Output of a DFT surrogate

With ML-r²SCAN, we obtain for Cr1 Ge2 S14 Y6 [P1, no. 1] (T = 300 K) a volumetric specific heat at constant volume of 1.79 MJ/(m³ K).

Calculations on Na1 O7 S2 Tl1 [P1, no. 1] (T = 300 K) with ML-r²SCAN yield a volumetric specific heat at constant volume of 1.85 MJ/(m³ K).

With ML-r²SCAN, we obtain for In1 N5 Ti3 [P3, no. 143] (T = 300 K) a volumetric specific heat at constant volume of 2.68 MJ/(m³ K).

Calculations on Cu1 Mn2 Ni3 O9 [R3, no. 146] (T = 300 K) with ML-r2SCAN+U yield a volumetric specific heat at constant volume of 3.32 MJ/(m³ K).